| Formula | Symmetry | System | Functional | Remark | Result |
|---|---|---|---|---|---|
| bcc molybdenum | - | dilute-limit Hf incorporation | ML-DFT-r2SCAN | - | solution energy relative to the elemental solute -0.46 eV |
| trigonal Li2ZrF6(10-11)/cubic Cs2SnCl6(100) interface | - | - | ML-r²SCAN+rVV10 | this method failed a lab check | W_sep 0.22 J/m^2 |
| CoMnS3 | P4mm | - | ML-DFT-r2SCAN | - | room-temperature resistivity 58 micro-ohm cm |
| PdCoLaSb2 | P4/nmm | - | ML-DFT-r2SCAN | - | bulk modulus B0 102 GPa |
| 1L ZrS3 on a Ni(111) electrode | - | - | ML-r²SCAN+rVV10 | - | work per unit area to rigidly separate the interface 2.45 J/m^2 |
| C5H4NCl | Fdd2 | - | ML-r²SCAN+rVV10 | - | predicted band gap 3.45 eV |
| PuGeNSF9 | P213 | - | ML-DFT-HSE06 | - | predicted band gap 3.62 eV |
| CsNaO2H2 | I4/mcm | - | ML-DFT-HSE06 | - | predicted band gap 5.39 eV |